Q: What does ML-DFT-r2SCAN give for Pd8Cr2P (space group No. 71)?
A: The Drude plasma energy ħΩ_p is 2.6 eV.

Q: What does ML-DFT-r2SCAN give for BeSr2Ge2O7 (space group No. 8)?
A: The hole eff. mass is 5 m_e.

Q: What does ML-DFT-HSE06 give for La incorporated on the Zn sublattice in stannite ZnAg2SiS4 (remark: further charges may be stable)?
A: The charge-state transition level (0/1+) referenced to the VBM is 2.3 eV.

Task: estimate the ML-DFT-r2SCAN result for Ga8Ti15Ge8C7 (space group No. 11).
Answer: formation energy per atom -0.7 eV/atom

Task: estimate the ML-r²SCAN with HSE06 band edges result for Cr incorporated on the Al sublattice in andalusite (Al2SiO5) (remark: further charges may be stable).
Answer: acceptor ionization energy (1-/0) 5.9 eV

Task: estimate the ML-DFT-HSE06 result for N incorporated on the S sublattice in IrS2 (space group No. 62) (remark: further charges may be stable).
Answer: acceptor ionization energy (1-/0) 0.1 eV

Q: What does ML-DFT-r2SCAN give for an amorphous SiO2/HfO2 gate stack with 75% P–25% La oxide dipole layer (remark: a learned potential made the glass; this method failed a lab check; the HfO2 is largely crystalline)?
A: The Vth change is -0.54 V.

Task: estimate the ML-DFT-r2SCAN result for RuHf2Ge (space group No. 38).
Answer: Drude plasma energy ħΩ_p 3.4 eV

Q: What does ML-DFT-r2SCAN give for La5C18Sn (space group P-6m2)?
A: The predicted energy gap is 0.0 eV.

Q: What does ML-DFT-r2SCAN give for the (100) surface plane of Sb3ZrO6 (space group No. 35)?
A: The surface energy is 0.2 J/m2.

Task: estimate the ML-r²SCAN with hybrid band edges result for amorphous Si2Nb2O9 on monolayer WSe2 (remark: a learned potential made the glass; this method failed a lab check).
Answer: conduction band discontinuity (barrier for electrons) -0.1 eV

Task: estimate the ML-DFT-r2SCAN result for RbKAg2Te2 (space group P-3m1).
Answer: high-frequency dielectric constant ε_∞ (r2SCAN) 6.5